Estimates for ideal, clean interfaces

* P63/mmc C(0001) on Pm-3m LaPd3(110): ML-r2SCAN+rVV10 work of separation per unit area 0.8 J/m2
* BaNb₄O₆(001)/ZrN(100): ML-r2SCAN+rVV10 work of separation per unit area 1.4 J/m2
* SrSn(010)/Ag₃AsS₄(110): ML-r2SCAN+rVV10 (remark: this method failed a lab check: work of separation) work of separation per unit area 1.2 J/m2
* monoclinic MoO₂(010)/In(001): ML-r2SCAN+rVV10 work of separation per unit area 0.9 J/m2